Machine-learning estimates, not calculations

estimated r2SCAN+rVV10 gives P21/m ZrTe3(001) on Fm-3m Pd(111) a work of separation of 1.8 J m-2.

estimated r2SCAN+rVV10 predicts that Cd (0001) [P63/mmc] covered by YMg (111) [Pm-3m] has a work of separation of 1.89 J m-2.

estimated r2SCAN+rVV10 predicts that CaWO4 (001) [I41/a] covered by K (110) [Im-3m] (remark: this method failed a lab check: work of separation) has a work of separation of 0.47 J m-2.

estimated r2SCAN+rVV10 gives In(101) on N-ended Ti3AlN(001) (antiperovskite structure) (remark: this method has passed no lab check, and failed one on pairs that react) a work of separation of 1.81 J m-2.

estimated r2SCAN+rVV10 gives Al (001) on Ta2C (0001) (anti-CdI2 type) (remark: this method has passed no lab check, and failed one on pairs that react) a work of separation of 4.41 J m-2.

estimated r2SCAN+rVV10 predicts that P42/mnm CrO2(101) on R-3m KErTe2(0001) (remark: this method failed a lab check: work of separation) has a work of separation of 0.62 J m-2.

estimated r2SCAN+rVV10 predicts that Cu (111) [Fm-3m] covered by Ni2Si (101) [Pnma] has a work of separation of 3.49 J m-2.

estimated r2SCAN+rVV10 gives Sr2Sn (100) [Pnma] covered by ZrN (100) [Fm-3m] (remark: this method failed a lab check: work of separation) a work of separation of 0.85 J m-2.

estimated r2SCAN+rVV10 gives Im-3m Fe(100) on Pm-3m ScPd3(100) a work of separation of 4.06 J m-2.

estimated r2SCAN+rVV10 gives Rb2TeCl6 (111) [Fm-3m] covered by HfS2 (0001) [P-3m1] a work of separation of 0.23 J m-2.

estimated r2SCAN+rVV10 predicts that GaN (110) [F-43m] covered by ZrC (100) [Fm-3m] (remark: this method failed a lab check: work of separation) has a work of separation of 1.3 J m-2.

estimated r2SCAN+rVV10 predicts that CuI (10-10) [P63mc] covered by Pt6Si5 (001) [P21/m] (remark: this method failed a lab check: work of separation) has a work of separation of 1.2 J m-2.